Estimates for ideal, clean interfaces

crystal  functional  remark  work of separation [J/m²]
Fm-3m AcH2(111) on P21/m Nb2Se3(10-1)  surrogate r2SCAN+rVV10  -  1.3
orthorhombic Cu3Sn(100) on a hexagonal K3Sb(0001) substrate  surrogate r2SCAN+rVV10  this method failed a lab check: work of separation  0.8
D03 LaMg3(110) on an orthorhombic BaCO3(101) substrate  surrogate r2SCAN+rVV10  this method failed a lab check: work of separation  0.7
B2 HoRh(110) on a tetragonal Bi2O2Se(103) substrate  surrogate r2SCAN+rVV10  this method failed a lab check: work of separation  2.4
trigonal Ti3O(10-10) on an orthorhombic TcP3(100) substrate  surrogate r2SCAN+rVV10  this method failed a lab check: work of separation  3.4
Fm-3m Pd(100) on Cmcm TaB(111)  surrogate r2SCAN+rVV10  -  5
Pnnm CrB4(100) on Pnma AlO2H(100)  surrogate r2SCAN+rVV10  this method failed a lab check: work of separation  1.1
Pm-3m SrTiO3(100) on F-43m CdSe(100)  surrogate r2SCAN+rVV10  -  0.7
cubic Ni3Ge(111) on a fcc Th(100) substrate  surrogate r2SCAN+rVV10  -  3.3
Ba(110) on top of B-terminated ReB2(0001) (rhenium diboride structure)  surrogate r2SCAN+rVV10  this method has passed no lab check, and failed one on pairs that react  2.3
cubic CeO2(110) on a tetragonal Sr2TiO4(001) substrate  surrogate r2SCAN+rVV10  -  0.8
perovskite CaSnO3(001) on an orthorhombic SrSnO3(001) substrate  surrogate r2SCAN+rVV10  -  3.2
rock-salt InTe(111) on a hexagonal VB2(10-11) substrate  surrogate r2SCAN+rVV10  -  1.4
P-6m2 NbN(10-10) on P4/mbm Hf3Ge2(100)  surrogate r2SCAN+rVV10  -  2.6
cubic LaZn(110) on a CaCu5-type ThIr5(0001) substrate  surrogate r2SCAN+rVV10  -  4.4
Rh(111) on top of TaSi2(11−21) (C40 structure)  surrogate r2SCAN+rVV10  this method has passed no lab check, and failed one on pairs that react  5.3
Fm-3m Ir(111) on Fm-3m ScAs(100)  surrogate r2SCAN+rVV10  -  2.8
Pm-3m NdHg(110) on Fm-3m YB12(110)  surrogate r2SCAN+rVV10  -  3
Co(0001) on top of PtSi(210) (MnP structure)  surrogate r2SCAN+rVV10  this method has passed no lab check, and failed one on pairs that react  2.9
tetragonal InGaSb2(100) [zincblende (110)] on an antiperovskite Sr3BiN(110) substrate  surrogate r2SCAN+rVV10  -  0.8
Fm-3m Na2Se(111) on P4/nmm BiOI(001)  surrogate r2SCAN+rVV10  -  0.3
fcc Cu(100) on a defect chalcopyrite ZnAl2Se4(001) substrate  surrogate r2SCAN+rVV10  this method failed a lab check: work of separation  1.3
Im-3m Na(100) on Fm-3m Na2Se(111)  surrogate r2SCAN+rVV10  this method failed a lab check: work of separation  0.3
hexagonal SrPd5(11-21) on an orthorhombic CaTi2O4(010) substrate  surrogate r2SCAN+rVV10  -  2.5
TiSi2(111) [Fddd] on an orthorhombic PtGe2(010) substrate  surrogate r2SCAN+rVV10  -  2
cubic CaS(100) on a cubic SiGe(110) substrate  surrogate r2SCAN+rVV10  -  0.5
hexagonal MoN(10-10) on an orthorhombic SrBi2Ta2O9(100) substrate  surrogate r2SCAN+rVV10  this method failed a lab check: work of separation  1.6
WC-type MoP(0001) on a rutile IrO2(100) substrate  surrogate r2SCAN+rVV10  -  4.6
cubic CoSi2(110) on a cubic TiPtSn(110) substrate  surrogate r2SCAN+rVV10  this method failed a lab check: work of separation  3.1
Pm-3m SrHg(110) on I4/mmm Bi2O2Se(112)  surrogate r2SCAN+rVV10  this method failed a lab check: work of separation  1.6
fluorite-type NiSi2(111) on an AuCu3-type TmIn3(100) substrate  surrogate r2SCAN+rVV10  -  2.1
C15 LuIr2(111) on a marcasite-type CuSe2(101) substrate  surrogate r2SCAN+rVV10  -  3.4